Rough figures, taken from calculations and perturbed at random

Crystal; Case; Theory; Remark; Result
4H-SiC; one H atom in an interstitial position directly beside an empty C lattice site; approximate HSE06; -; binding energy for E_F pinned at the conduction band's bottom 0.99 eV
monoclinic HfO2; F on the O site next to Sc replacing a Hf atom; approximate HSE06; -; binding energy of the complex formed via F_O(0) + Sc_Hf(-1) → F_O–Sc_Hf(-1) 0.56 eV
Hf0.5Zr0.5O2 in hafnia's polar orthorhombic form, with Hf and Zr in alternate (001) planes; Ga on Hf's site next to Ga on Hf's site; approximate HSE06; "the host may rearrange around Ga_Hf–Ga_Hf(+1); a lower state of Ga_Hf–Ga_Hf(+1) may be missing; the host may rearrange around Ga_Hf(+1)"; fixed-charge binding energy (q = +1) 1.94 eV
wurtzite GaN; nearest-neighbor pair of an extra, interstitial Ga atom and a B atom occupying a Ga site; approximate HSE06; -; binding energy (positive if they attract) (B_Ga(0) + Ga_i(+1) → B_Ga–Ga_i(+1)) 3.78 eV